Estimated by a model fitted to DFT

4H-SiC, first-neighbour pair formed by substitutional S on the C site and one N atom in place of a host Si atom by surrogate HSE06 => binding energy when E_F lies at the valence band's top -0.47 eV
monoclinic HfO2, nearest-neighbour pair of C at a site normally held by O and substitutional As on the Hf site by ML-estimated HSE06 => energy released by the reaction As_Hf(-1) + C_O(-2) → As_Hf–C_O(-3) 0.5 eV
α-Al2O3 in R-3c, complex of fluorine at an oxygen site and a lithium atom occupying an aluminum site by estimated HSE06 => pair binding energy at total charge 0 1.18 eV